Machine-learning estimates, not calculations

At the ML-estimated HSE06 level, one Na atom in an interstitial position and the O_Si substitutional defect side by side in α-quartz SiO2 shows a binding energy (positive if they attract) (O_Si(-2) + Na_i(0) → O_Si–Na_i(-2)) of 3.95 eV. At the estimated HSE06 level, the 1NN complex of Y at a site normally held by Al with a single Li interstitial in 2H-AlN shows a binding energy (positive if they attract) (Y_Al(0) + Li_i(-1) → Y_Al–Li_i(-1)) of 0.78 eV. At the ML-r2SCAN level, W_int in the +6 charge state in Al2O3 (corundum) shows a migration barrier of 5.02 eV. According to ML-HSE06, the nearest-neighbour pair of the As-on-O substitution and a single Ta atom replacing Hf in polar orthorhombic HfO2 [Pca21] (remark: shallow levels aren't counted) has a transition level above valence band (+2/0) of 2.25 eV.